Estimates for ideal, clean interfaces

[ML-predicted r²SCAN+rVV10] Fm-3m Ag(100) on Pm-3m ScAl3(111): work of interfacial separation = 2.2 J/m2
[ML-predicted r²SCAN+rVV10] TaNi3(010) [Pmmn]/Ni3P(100) [I-4] stack: work of interfacial separation = 4.9 J/m2
[ML-predicted r²SCAN+rVV10] Fm-3m Ag(111) on C2/m NbSb2(20-1): work of interfacial separation = 1.6 J/m2
[ML-predicted r²SCAN+rVV10] Ir(110) [Fm-3m]/HfMo2(110) [Fd-3m] stack: work of interfacial separation = 6.9 J/m2
[ML-predicted r²SCAN+rVV10] Fm-3m SnF3(110) on Fd-3m C(110): work of interfacial separation = 1 J/m2
[ML-predicted r²SCAN+rVV10] R-3m KLaS2(0001) on P63mc CdS(0001)A: work of interfacial separation = 0.5 J/m2
[ML-predicted r²SCAN+rVV10] Hf2Si(101) [I4/mcm]/Mo2N(001) [I41/amd] stack: work of interfacial separation = 3.6 J/m2
[ML-predicted r²SCAN+rVV10] Ir(100) [Fm-3m]/Zr5Te4(100) [I4/m] stack: work of interfacial separation = 3.3 J/m2
[ML-predicted r²SCAN+rVV10] YGa2(11-20) [P6/mmm]/TaGe2(10-11) [P6222] stack: work of interfacial separation = 2.4 J/m2
[ML-predicted r²SCAN+rVV10] Fddd TiSi2(001) on P-3m1 MgI2(0001) (remark: this method failed a lab check: work of separation): work of interfacial separation = 0.3 J/m2
[ML-predicted r²SCAN+rVV10] Ni3Ge(100) [Pm-3m]/SnSe(111) [Cmcm] stack (remark: this method failed a lab check: work of separation): work of interfacial separation = 2.8 J/m2
[ML-predicted r²SCAN+rVV10] FeSn(10-10) [P6/mmm]/MgGeN2(100) [Pna21] stack (remark: this method failed a lab check: work of separation): work of interfacial separation = 1.6 J/m2
[ML-predicted r²SCAN+rVV10] Mg(0001) [P63/mmc]/NbAs2(001) [C2/m] stack: work of interfacial separation = 1.9 J/m2
[ML-predicted r²SCAN+rVV10] LuRh2(111) [Fd-3m]/V6C5(0001) [P3112] stack: work of interfacial separation = 5.1 J/m2
[ML-predicted r²SCAN+rVV10] LaRh2(100) [Fd-3m]/CdS(100) [F-43m] stack (remark: this method failed a lab check: work of separation): work of interfacial separation = 2 J/m2
[ML-predicted r²SCAN+rVV10] CaAg(010) [Cmcm]/Rb2O(111) [Fm-3m] stack (remark: this method failed a lab check: work of separation): work of interfacial separation = 0.6 J/m2